Machine-learning estimates, not calculations

1. rutile SnO2, interstitial Fe atoms [+4]: surrogate r2SCAN kinetic barrier to long-range diffusion 1.24 eV
2. AlAs in F-43m, interstitially diffusing Br carrying total charge +3, zinc-blende: estimated r2SCAN activation energy for migration 1.74 eV
3. polar orthorhombic HfO2, interstitial Co atom [+1]: ML-predicted r2SCAN rate-limiting migration barrier 1.95 eV
4. fluorite CaF2, Sb_i [+3]: ML-predicted r2SCAN kinetic barrier to long-range diffusion 2.08 eV
5. 3C-SiC, N on interstitial sites in charge state -1: ML-r2SCAN diffusion barrier 2.1 eV
6. zinc-blende ZnS, Ti interstitial, q = +1: estimated r2SCAN long-range migration barrier 1.39 eV
7. GaAs in F-43m, S on interstitial sites in the +1 charge state, zinc-blende: ML-predicted r2SCAN migration barrier 1.06 eV
8. CoSi2, interstitial He atoms, fluorite-type: ML-estimated r2SCAN migration enthalpy 0.34 eV
9. SnO, Be_int^+2, tetragonal: estimated r2SCAN energy barrier for diffusion (excluding formation) 0.74 eV
10. wurtzite AlN, B_i with charge +1: ML-predicted HSE06 long-range migration barrier 1.29 eV
11. Al2O3, interstitially diffusing Co in the +2 charge state, corundum: ML-predicted r2SCAN activation energy for migration 3.2 eV
12. Sc2O3 in Ia-3, migration of interstitial C, bixbyite, charge 0: ML-predicted r2SCAN migration barrier 2.15 eV
13. rock-salt MgO, As on Mg moving with a neighbouring V_Mg, q = +1: estimated r2SCAN migration barrier 2.9 eV
14. ZrSiO4 in I41/amd, Be interstitial in the +2 charge state, zircon-type: ML-predicted HSE06 migration barrier 0.39 eV
15. BeO in P63mc, migration of interstitial zirconium, wurtzite, charge 0: ML-estimated HSE06 diffusion barrier 1.35 eV
16. Ag (silver) in Fm-3m, #225, vacancy-assisted diffusion of substitutional vanadium on Ag sites, fcc: ML-predicted r2SCAN meta-GGA migration barrier 0.6 eV
17. ZrO2, N interstitial [-1], tetragonal: surrogate HSE06 migration enthalpy 1.23 eV
18. TiC, N_Ti–V_Ti complex, rock-salt: surrogate r2SCAN long-range migration barrier 5.14 eV
19. Ga2O3, -4 state of vacancy-assisted Cd on Ga sites (with V_Ga), β-phase: estimated r2SCAN migration barrier 1.99 eV
20. MoS2 in P63/mmc, migration of interstitial Pt, bulk 2H, charge +2: ML-predicted HSE06 hopping barrier for long-range diffusion 1.03 eV
21. ZnO, substitutional As on the O sublattice diffusing with a O vacancy with charge +1, wurtzite: surrogate r2SCAN migration barrier 2 eV
22. garnet Y3Al5O12, +3 state of diffusing Cl interstitials: ML-estimated r2SCAN migration barrier 1.6 eV
23. zinc-blende GaSb, La_Ga–V_Ga complex, q = +3: estimated HSE06 hopping barrier for long-range diffusion 2.11 eV
24. diamond, Co_C–V_C pair [-1]: surrogate HSE06 activation energy for migration 7.27 eV
25. fcc Au, vacancy-mediated Co_Au (V_Au partner): estimated r2SCAN migration barrier 0.69 eV
26. orthorhombic YF3, diffusing Nb interstitials carrying total charge +3: ML-predicted r2SCAN diffusion barrier 2.02 eV
27. TiO2, mobile interstitial Sb with charge +3, anatase: ML-predicted r2SCAN migration barrier 1.43 eV
28. In0.5Ga0.5As, with In and Ga in alternate (001) planes (the real alloy is mostly random), Pt interstitial, q = 0: ML-HSE06 migration energy 0.63 eV
29. LaAlO3 in R-3c, W interstitial with charge +6, rhombohedral: estimated r2SCAN rate-limiting migration barrier 3.33 eV
30. zinc-blende BAs, Pd(i) in the +2 charge state: ML-HSE06 migration barrier 1.7 eV
31. Ge in Fd-3m, interstitial Cl atom carrying total charge -1, diamond-cubic: surrogate r2SCAN long-range migration barrier 1.16 eV
32. zinc-blende ZnTe, 0 state of the interstitial He atom: ML-HSE06 long-range migration barrier 0.65 eV